Surrogate-model predictions

formula  case  theory  binding energy (positive if they attract) (between neutral defects) [eV]
wurtzite AlN  1NN complex of an interstitial H atom with a single Mn atom replacing Al  ML-estimated HSE06  3.09